formula; symmetry; case; method; result
Ti4BN3; Pm-3m, #221; (1 0 0) surface; an ML model of the study of adsorption in HSE06+D4 (starting from r²SCAN's structures); adsorption energy E_ads of CO calculated using HSE06 with the D4 dispersion correction -1.37 eV
Li2Ru21B6; Fm-3m; (111) surface; ML-r2SCAN; r2SCAN-calculated adsorption energy E_ads for NH3 -1.19 eV